Sc3Ag4Ge4 in Fm-3m by ML-r2SCAN+rVV10 -> bulk modulus B 101 GPa
Sr7CaAlPdAu5 in P4/mmm by ML-r2SCAN -> bulk modulus B 38 GPa
Ga5Ge2Bi in C2/m by ML-r2SCAN -> bulk modulus B 48 GPa
Ba2O(SeO4) in P21/c by ML-r2SCAN+rVV10 -> bulk modulus B 49 GPa